Estimates for ideal, clean interfaces

With surrogate r²SCAN+rVV10, we obtain for VSi2(11−21) with a Ta(110) overlayer (remark: this method has passed no lab check, and failed one on pairs that react) a work of separation of 4.31 J/m².

Calculations on a film of Fd-3m LiGa(110) on R-3m KPrO2(10-14) with surrogate r²SCAN+rVV10 (remark: this method failed a lab check: work of separation) yield a work of separation of 0.7 J/m².

With surrogate r²SCAN+rVV10, we obtain for a film of Pm-3m Ba3SnO(100) on Fm-3m Al(100) a work of separation of 1.37 J/m².

Calculations on I4/mmm Pt2Si(100) on I4/mmm K2UO4(001) with surrogate r²SCAN+rVV10 (remark: this method failed a lab check: work of separation) yield a work of separation of 0.52 J/m².

Calculations on a film of F-43m GaP(100) on Fd-3m MgAl2O4(100) with surrogate r²SCAN+rVV10 yield a work of separation of 2.53 J/m².

With surrogate r²SCAN+rVV10, we obtain for P6/mmm YB2(11-20) on Pm-3m LaMg(111) a work of separation of 2.57 J/m².

Calculations on a film of I4/mcm CoSn2(110) on Im-3m Fe(110) with surrogate r²SCAN+rVV10 yield a work of separation of 2.87 J/m².

With surrogate r²SCAN+rVV10, we obtain for a film of P-3m1 Ta2C(01-11) on Im-3m V(100) a work of separation of 4.65 J/m².

Calculations on a film of P6_3/mmc ScAl3C3(0001) on R-3m CuAlO2(11-20) with surrogate r²SCAN+rVV10 yield a work of separation of 1.56 J/m².

Calculations on a film of Pmmn Ag3Sn(001) on I4_1/a ZrGeO4(112) with surrogate r²SCAN+rVV10 (remark: this method failed a lab check: work of separation) yield a work of separation of 0.95 J/m².

Calculations on YTaO4(−111) with a Pd(111) overlayer with surrogate r²SCAN+rVV10 (remark: this method failed a lab check: a work of adhesion's change between two substrates) yield a work of separation of 1.12 J/m².

Calculations on a film of F-43m CuBr(100) on F-43m GaAs(100) with surrogate r²SCAN+rVV10 yield a work of separation of 1.53 J/m².

With surrogate r²SCAN+rVV10, we obtain for a film of P4/nmm HfSiS(001) on Fm-3m Co2FeAl(111) a work of separation of 1.8 J/m².

With surrogate r²SCAN+rVV10, we obtain for 4H-type SiC(11−20) with a Ru(0001) overlayer (remark: this method failed its lab check) a work of separation of 4.11 J/m².

With surrogate r²SCAN+rVV10, we obtain for a film of P-3m1 Zr5Te6(10-10) on Fm-3m Co2FeAl(111) a work of separation of 3.17 J/m².

Calculations on Cmcm NiB(010) on P4/mbm V3B2(110) with surrogate r²SCAN+rVV10 yield a work of separation of 4.77 J/m².

With surrogate r²SCAN+rVV10, we obtain for a film of P4_2/mnm MoO2(100) on Fm-3m AgCl(110) (remark: this method failed a lab check: work of separation) a work of separation of 0.44 J/m².

With surrogate r²SCAN+rVV10, we obtain for a film of P-6m2 WC(11-20) on Cmcm BaPdS2(010) (remark: this method failed a lab check: work of separation) a work of separation of 1.38 J/m².

Calculations on a film of P6_3/mmc Co(0001) on R-3m KLaTe2(0001) with surrogate r²SCAN+rVV10 (remark: this method failed a lab check: work of separation) yield a work of separation of 0.36 J/m².

Calculations on Im-3m Ir3Ge7(110) on P4mm BaTiO3(210) with surrogate r²SCAN+rVV10 (remark: this method failed a lab check: work of separation) yield a work of separation of 1.21 J/m².

With surrogate r²SCAN+rVV10, we obtain for Fd-3m YRh2(100) on C2/m TaSb2(20-1) a work of separation of 2.49 J/m².

Calculations on a film of Pnma Co2Si(100) on Pnma Ca2Ge(100) with surrogate r²SCAN+rVV10 (remark: this method failed a lab check: work of separation) yield a work of separation of 2.2 J/m².

Calculations on P63/mmc Re(0001) on Fm-3m Cu(110) with surrogate r²SCAN+rVV10 yield a work of separation of 3.61 J/m².

Calculations on a film of P4/nmm WO3(001) on Pm-3m CsCl(110) with surrogate r²SCAN+rVV10 yield a work of separation of 0.21 J/m².